Calculated results with some random noise added

* monoclinic ZrO2 in P21/c, Si_Zr-F_i complex: approximate HSE06 (remark: Si_Zr–F_i(+1) can rearrange into a lower defect; the host may rearrange around Si_Zr–F_i(0); Si_Zr–F_i can rearrange into a lower defect; the host may rearrange around Si_Zr–F_i(+1)) +1/0 level, VBM-referenced 0.21 eV
* hexagonal La2O3, F at a site normally held by O and the O vacancy on neighbouring sites: approximate HSE06 location of ε(+2/+1) above the valence band edge 3.98 eV
* HfO2 in Pca21, La on Hf's site next to Ta on Hf's site: approximate HSE06 (remark: some electrons of La_Hf–Ta_Hf(-4) may be the host's own; La_Hf–Ta_Hf(-4) may not be converged; some electrons of La_Hf–Ta_Hf(-5) may be the host's own; La_Hf–Ta_Hf(-5) may not be converged) transition level above valence band (-4/-5) 5.97 eV
* rutile SnO2, N at an O site paired with a missing O atom: approximate HSE06 +2/+1 thermodynamic level (from VBM) 0.72 eV
* β-Si3N4, complex of C on the Si site and Ti in place of one Si atom: approximate HSE06 -1/-2 charge-state transition energy above the VBM 4.51 eV
* θ-Al2O3 in C2/m, Mg-on-Al substitution and a vacancy on the Al sublattice on neighbouring sites: approximate HSE06 (remark: Mg_Al–v_Al(+2) can rearrange into a lower defect; the host may rearrange around Mg_Al–v_Al(+2); the host may rearrange around Mg_Al–v_Al(+1); Mg_Al–v_Al can rearrange into a lower defect) transition level above valence band (+2/+1) -0.11 eV
* α-quartz SiO2 in P3221, S occupying one O site paired with Mg on the Si sublattice at nearest-neighbour distance: approximate HSE06 (remark: Mg_Si–S_O(+3) has rearranged away from the named sites; Mg_Si–S_O(+3) may not be converged; the host may rearrange around Mg_Si–S_O(+3)) position of the +3/+2 level above the VBM 1 eV
* rhombohedral LaAlO3, nearest-neighbour configuration of Sr substituting for La and a vacancy left by a missing O atom: approximate HSE06 position of the +1/0 level above the VBM 3.81 eV
* HfZrO4 in Pc, N replacing an O atom beside Mg in place of one Hf atom, an ordered alloy: approximate HSE06 ε(+3/+2) − E_V 1.18 eV
* zinc-blende GaAs, N on As's site next to interstitial H: approximate HSE06 transition level above valence band (+1/0) 1.39 eV
* ZB InP, Se_P-V_P complex: approximate HSE06 (remark: the host may rearrange around Se_P–v_P(0)) transition level above valence band (+2/0) 0.81 eV
* zinc-blende ZnSe in F-43m, missing Se atom: approximate HSE06 (remark: at or just beyond a band edge in HSE06) ε(0/-2) above the valence band maximum 2.9 eV
* diamond cubic Si in Fd-3m, N on Si's site next to interstitial O: approximate HSE06 E(0/-1) − E_VBM 1.37 eV
* β-Ga2O3, C_O substitution paired with a H atom at an interstitial site: approximate HSE06 transition level above valence band (+3/+1) 2.43 eV
* bixbyite In2O3 in Ia-3, vacant O site: approximate HSE06 (remark: at or just beyond a band edge in HSE06) +1/0 ionization level above the VBM 3.46 eV
* wurtzite ZnO, N on O's site next to a vacancy of O: approximate HSE06 +1/-1 ionization level above the VBM 2.48 eV
* HfSiO4 in I41/amd, nearest-neighbour configuration of one B atom in place of a host Si atom and Y on the Hf sublattice: approximate HSE06 position of the -1/-2 level above the VBM 2.2 eV
* w-AlN, nearest-neighbour pair of the Zr_Al substitutional defect and a vacant N site: approximate HSE06 (-1/-2) level measured from the valence band maximum 4.83 eV
* 3C-SiC in F-43m, nearest-neighbor pair of the Si vacancy and B at a C site: approximate HSE06 (remark: B_C–v_Si(+1) can rearrange into a lower defect; B_C–v_Si(0) can rearrange into a lower defect) ε(+1/0) − E_V 0.6 eV
* bulk 2H-WSe2, W vacancy: approximate HSE06 (remark: at or just beyond a band edge in HSE06) transition level above valence band (+1/0) 0.17 eV
* wurtzite GaN, Mn-on-Ga substitution paired with the Zn-on-Ga substitution at nearest-neighbour distance: approximate HSE06 (0/-1) level measured from the valence band maximum 1.12 eV
* InGaZnO4 in P2/m, F_i-F_i complex, an ordered alloy: approximate HSE06 ε(0/-2) referenced to the valence band edge 2.06 eV
* α-SnO in P4/nmm, single Y atom replacing Sn directly beside F at a site normally held by O: approximate HSE06 (remark: F_O–Y_Sn(+2) has rearranged away from the named sites; F_O–Y_Sn(0) has rearranged away from the named sites) +2/0 ionization level above the VBM -0.24 eV
* zinc-blende GaP in F-43m, Zn replacing a Ga atom paired with a Ga vacancy: approximate HSE06 (remark: Zn_Ga–v_Ga can rearrange into a lower defect) -3/-4 level relative to the VBM 2.24 eV